{"compound": "Ir2InSi", "space_group": "P21/c", "method": "ML-r²SCAN", "product of resistivity and electron mean free path along the least favourable axis [×10⁻¹⁶ Ω m²]": 32.1}